These calculated values have been blurred a little, so none is exact

Q: What does approximate HSE06 give for the complex formed by Zr incorporated on the Hf sublattice and C incorporated on the O sublattice in m-hafnium oxide?
A: The charge-state transition level (3+/+) referenced to the VBM is 2.78 eV.

Task: estimate the approximate r2SCAN result for Zr hopping between interstitial positions in magnesium oxide (+4 charge state) (remark: 1 of the search's elastic bands or relaxations gave no result, which could hide a lower path; r2SCAN's barrier changed by -0.43 eV from the smaller supercell to the larger, so it may not be converged in the cell's size).
Answer: 3D migration barrier 3.77 eV

Task: estimate the approximate HSE06 result for the complex formed by a vacant O site and Si incorporated on the Zn sublattice in zinc oxide (remark: Si_Zn–v_O(+4) may not be converged).
Answer: charge-state transition level (4+/2+) referenced to the VBM 1.12 eV

Task: estimate the approximate HSE06 result for C on Al's site next to N on O's site in α-Al2O3 (R-3c) (remark: C_Al–N_O(+4) has rearranged away from the named sites).
Answer: charge-state transition level (4+/0) referenced to the VBM 1.99 eV

Task: estimate the approximate HSE06 result for the complex formed by Si incorporated on the In sublattice and C incorporated on the O sublattice in bixbyite indium oxide (Ia-3, no. 206) (remark: the host may rearrange around C_O–Si_In(+7); C_O–Si_In(+7) may not be converged; C_O–Si_In(+5) has rearranged away from the named sites; C_O–Si_In(+5) may not be converged).
Answer: charge-state transition level (7+/5+) under the CBM 1.56 eV

Task: estimate the approximate r2SCAN result for Ga hopping between interstitial positions in germanium (+1 charge state).
Answer: 3D migration barrier 1.82 eV

Q: What does approximate HSE06 give for the complex formed by Se on a lattice site and Sb on a lattice site in silicon?
A: The binding energy of the complex (energy released on pairing) for (Sb_{Si}-Se_{Si})^{0} formed from Sb_{Si}^{+} + Se_{Si}^{0} + e⁻ is 0.84 eV.

Task: estimate the approximate HSE06 result for the complex formed by Y incorporated on the Hf sublattice and Y incorporated on the Hf sublattice in ordered Hf0.5Zr0.5O2 (Pc, no. 7) (ordered alloy).
Answer: binding energy of the complex (energy released on pairing) for (Y_{Hf}-Y_{Hf})^{0} formed from Y_{Hf}^{0} + Y_{Hf}^{0} 0.01 eV

Task: estimate the approximate HSE06 result for the complex formed by a vacant O site and Mg incorporated on the Ti sublattice in anatase (titanium dioxide) (remark: Mg_Ti–v_O(+2) is lower with its parts further apart; the host may rearrange around Mg_Ti–v_O(+2); the host may rearrange around Mg_Ti(+2)).
Answer: binding energy of the complex (energy released on pairing) for Fermi level at the host's own trapped hole's level 0.07 eV

Q: What does approximate r2SCAN give for migration of the Mo_{Ti}–Vac_{Ti} pair in titanium nitride (remark: The test that the top is a first-order saddle didn't settle)?
A: The 3D migration barrier is 4.18 eV.

Task: estimate the approximate r2SCAN result for Zn hopping between interstitial positions in monoclinic zirconia (P21/c, no. 14) (+2 charge state).
Answer: migration energy in the (1 0 0) plane 2.38 eV

Q: What does approximate r2SCAN give for Br hopping between interstitial positions in tetragonal strontium titanate (I4/mcm, no. 140) (-1 charge state) (remark: r2SCAN's barrier changed by +0.34 eV from the smaller supercell to the larger, so it may not be converged in the cell's size)?
A: The 3D migration barrier is 1.89 eV.

Task: estimate the approximate HSE06 result for the complex formed by an interstitial H atom and Cd incorporated on the In sublattice in indium phosphide.
Answer: binding energy of the complex (energy released on pairing) for neutral defects 2.01 eV

Q: What does approximate HSE06 give for O on C's site next to P on C's site in C (Fd-3m)?
A: The charge-state transition level (+/0) referenced to the VBM is 2.52 eV.

Q: What does approximate HSE06 give for the complex formed by C incorporated on the O sublattice and Al incorporated on the Ga sublattice in monoclinic gallium oxide (remark: Al_Ga–C_O(+4) has rearranged away from the named sites; C_O(+5) may not be converged)?
A: The binding energy of the complex (energy released on pairing) for Fermi level at the host's own trapped hole's level is -0.32 eV.

Q: What does approximate HSE06 give for Mg on Si's site next to Sc on Si's site in 4H-SiC (P63mc)?
A: The charge-state transition level (0/-) referenced to the VBM is 0.59 eV.

Q: What does approximate HSE06 give for the complex formed by a N self-interstitial and Al incorporated on the Ga sublattice in gallium nitride?
A: The binding energy of the complex (energy released on pairing) for (Al_{Ga}-N_{i})^{+} formed from Al_{Ga}^{0} + N_{i}^{+} is -0.15 eV.

Q: What does approximate HSE06 give for the complex formed by a vacant N site and Be incorporated on the Al sublattice in aluminum nitride?
A: The charge-state transition level (0/-) referenced to the VBM is 4.94 eV.

Q: What does approximate HSE06 give for the complex formed by Sr incorporated on the La sublattice and N incorporated on the O sublattice in hexagonal lanthanum oxide (P-3m1, no. 164) (remark: the host may rearrange around N_O–Sr_La(+4); N_O–Sr_La(+4) may not be converged; the host may rearrange around N_O(+5); N_O(+5) may not be converged)?
A: The binding energy of the complex (energy released on pairing) for (N_{O}-Sr_{La})^{4+} formed from N_{O}^{5+} + Sr_{La}^{-} is 1.01 eV.

Q: What does approximate HSE06 give for the complex formed by S incorporated on the O sublattice and P incorporated on the Si sublattice in quartz (silica) (P3221, no. 154)?
A: The binding energy of the complex (energy released on pairing) for (P_{Si}-S_{O})^{-} formed from P_{Si}^{-} + S_{O}^{0} is 0.49 eV.

Task: estimate the approximate HSE06 result for the complex formed by Ti incorporated on the Si sublattice and a Si antisite on the N site in β-silicon nitride (P63/m, no. 176).
Answer: binding energy of the complex (energy released on pairing) for (Si_{N}-Ti_{Si})^{0} formed from Si_{N}^{+} + Ti_{Si}^{-} 1.19 eV

Task: estimate the approximate r2SCAN result for migration of the Ag_{Ta}–Vac_{Ta} pair in WC-type tantalum nitride (P-6m2, no. 187).
Answer: migration energy in the (0 0 1) plane 3.54 eV

Task: estimate the approximate HSE06 result for Zr on Y's site next to a vacancy of Y in cubic Y2O3 (Ia-3) (remark: the host may rearrange around Zr_Y–v_Y(+2); the host may rearrange around v_Y(+2); a lower state of v_Y(+2) may be missing).
Answer: binding energy of the complex (energy released on pairing) for Fermi level at the host's own trapped hole's level -0.35 eV

Task: estimate the approximate HSE06 result for the complex formed by K incorporated on the Sn sublattice and Ga incorporated on the Sn sublattice in tetragonal tin monoxide.
Answer: binding energy of the complex (energy released on pairing) for Fermi energy at mid-gap 0.29 eV